the C2/m SrBi2O4(100)/P42/mnm SnO2(100) interface was studied in ML-r2SCAN+rVV10 with HSE06 band edges, where its valence offset (film less substrate) equals 2.17 eV.
Within ML-r2SCAN+rVV10 with HSE06 band edges, the F-43m GaAs(110)/Fd-3m Co3O4(100) interface is found to have a valence offset (film less substrate) of 1.53 eV.
the P42/mnm SnO2(100)/C2/m As2Te3(201) interface was studied in ML-r2SCAN+rVV10 with HSE06 band edges, where its valence offset (film less substrate) equals -3.13 eV.
Within ML-r2SCAN+rVV10 with HSE06 band edges, I-42d AgAlS2(101) on Pa-3 RuSe2(100) is found to have a valence offset (film less substrate) of -0.28 eV.
Within ML-r2SCAN+rVV10 with HSE06 band edges, Pm-3m KHgF3(100) on P4/nmm SnO(001) is found to have a valence offset (film less substrate) of -1.66 eV.
the Cmc21 ZrGeTe4(010)/P42/mmc PtS(100) interface was studied in ML-r2SCAN+rVV10 with HSE06 band edges, where its valence offset (film less substrate) equals 0.30 eV.
Within ML-r2SCAN+rVV10 with HSE06 band edges, Cmcm CsCuO(110) on Amm2 BaTiO3(100) is found to have a valence offset (film less substrate) of 2.50 eV.
Within ML-r2SCAN+rVV10 with HSE06 band edges, Cmce Ba5Sb4(001) on F-43m CdSe(110) is found to have a valence offset (film less substrate) of 1.45 eV.
the I-42d ZnGeP2(110)/F-43m ScNiSb(100) interface was studied in ML-r2SCAN+rVV10 with HSE06 band edges, where its valence offset (film less substrate) equals -0.62 eV.
Within ML-r2SCAN+rVV10 with HSE06 band edges, the P-3m1 Hf2N2S(01-11)/F-43m BeS(110) interface is found to have a valence offset (film less substrate) of 0.85 eV.
Within ML-r2SCAN+rVV10 with HSE06 band edges, the Pnma BaCl2(100)/P4/nmm BiOI(001) interface is found to have a valence offset (film less substrate) of -1.17 eV.
Within ML-r2SCAN+rVV10 with HSE06 band edges, the P4/nmm PbBrF(001)/F-43m SiC(100) interface is found to have a valence offset (film less substrate) of -1.07 eV.